Calculated results with some random noise added

Task: estimate the approximate HSE06 result for a complex of Al in place of one Hf atom and an O vacancy in monoclinic HfO2 (remark: at or just beyond a band edge in HSE06).
Answer: ε(-2/-3) above the valence band maximum 5.68 eV